These calculated values have been blurred a little, so none is exact.

In the case of N$_{\mathrm{i}}$ migration in tetragonal strontium titanium trioxide (I4/mcm, q = +3), the three-dimensional diffusion barrier (upper limit) from approximate r²SCAN is about 0.42 eV.
The approximate r²SCAN data give the upper-bound migration energy E$_m$ parallel to the (1 0 0) plane for Mg migration by the vacancy mechanism in ZrO2 (P21/c, monoclinic, on Zr's site, paired with a vacancy of Zr, charge -6) (remark: The guest and the vacancy have formal charges of one sign, so they may repel, and be kept together only by the definition) as 2.16 eV.
Going by approximate r²SCAN, the three-dimensional diffusion barrier (upper limit) for tantalum-vacancy-assisted migration of tantalum-site nickel in WC-type tantalum(III) nitride (P-6m2) should be 3.90 eV.
Result for Be migration by the interstitial mechanism in ZrO2 (P21/c, monoclinic, charge +2), approximate r²SCAN level, three-dimensional diffusion barrier (upper limit): 3.0 eV.
The upper-bound migration energy E$_m$ parallel to the (1 0 0) plane obtained with approximate r²SCAN for interstitial vanadium diffusion in θ-aluminum(III) oxide (C2/m, q = +3, unpaired electrons: 2) is 1.30 eV.
Within the approximate r²SCAN approximation, the three-dimensional diffusion barrier (upper limit) for Ti$_{\mathrm{i}}$ migration in rhombohedral yttrium oxide fluoride (R-3m, q = +2, unpaired electrons: 2) (remark: 1 of the search's elastic bands or relaxations gave no result, which could hide a lower path; r2SCAN's barrier changed by +0.44 eV from the smaller supercell to the larger, so it may not be converged in the cell's size; In r2SCAN the search met a form with two or more host atoms on other elements' sites, 3.8 eV under the path's top) takes the value 4.26 eV.
For O$_{\mathrm{i}}$ migration in bulk 2H-moly disulfide (P6$_3$/mmc, q = 0), the three-dimensional diffusion barrier (upper limit) expected from approximate r²SCAN is about 3.2 eV.
For tin-vacancy-assisted migration of tin-site gallium in rutile tin(IV) oxide (P4$_2$/mnm, q = -5) (remark: r2SCAN's barrier changed by -0.32 eV from the smaller supercell to the larger, so it may not be converged in the cell's size; The guest and the vacancy have formal charges of one sign, so they may repel, and be kept together only by the definition), the three-dimensional diffusion barrier (upper limit) expected from approximate r²SCAN is about 2.08 eV.
Estimated three-dimensional diffusion barrier (upper limit) for hafnium-vacancy-assisted migration of hafnium-site tin in polar orthorhombic hafnium(IV) oxide (Pca2$_1$, q = -4) (remark: The r2SCAN search in the smaller supercell gave a path whose top lies 0.5 eV above this path's highest saddle in that same cell; The r2SCAN search in 96 sites also met a path whose top is at only about 2.2 eV) (approximate r²SCAN): 4.00 eV.
The short answer is that the approximate r²SCAN upper-bound migration energy E$_m$ parallel to the (0 1 0) plane for hafnium-vacancy-assisted migration of hafnium-site magnesium in polar orthorhombic hafnium(IV) oxide (Pca2$_1$, q = -6) (remark: The guest and the vacancy have formal charges of one sign, so they may repel, and be kept together only by the definition) is about 2.44 eV.
With exchange and correlation described by approximate r²SCAN, the three-dimensional diffusion barrier (upper limit) for S migration by the interstitial mechanism in SiO2 (P3221, α-quartz, charge -2) is about 0.21 eV.
If approximate r²SCAN is used for Pt migration by the interstitial mechanism in AlN (P63mc, wurtzite, charge 0), the resulting three-dimensional diffusion barrier (upper limit) is 2.12 eV.
Note on Mo$_{\mathrm{i}}$ migration in zircon-type ZrSiO$_4$ (I4$_1$/amd, q = +2, unpaired electrons: 2): three-dimensional diffusion barrier (upper limit) with approximate r²SCAN is about 3.99 eV.
For silicon-vacancy-assisted migration of silicon-site gallium in 4H-carborundum (P6$_3$mc, q = -2, unpaired electrons: 3) (remark: The lowest form has the vacancy as far from the guest as the definition allows, so they may repel, and be kept together only by the definition; At the lowest form or the saddle a carrier is only weakly bound, and spreads over much of the supercell; If the spin changes on the way, to 1 unpaired electrons, the barrier in r2SCAN could be as low as 3.64 eV; If the spin changes on the way, to 1 unpaired electrons, the barrier in HSE06 could be as low as 3.52 eV), we find the approximate r²SCAN three-dimensional diffusion barrier (upper limit) to be 4.74 eV.
With approximate r²SCAN, the upper-bound migration energy E$_m$ parallel to the (1 -1 0) plane for Sr migration by the vacancy mechanism in GeO2 (P42/mnm, rutile, on Ge's site, paired with a vacancy of Ge, charge -6) (remark: The guest and the vacancy have formal charges of one sign, so they may repel, and be kept together only by the definition) is about 3.2 eV.
Approximate r²SCAN puts the three-dimensional diffusion barrier (upper limit) for Pd$_{\mathrm{i}}$ migration in ordered ferroelectric Hf$_{0.5}$Zr$_{0.5}$O$_2$ (Pc, q = +2) at 3.45 eV.
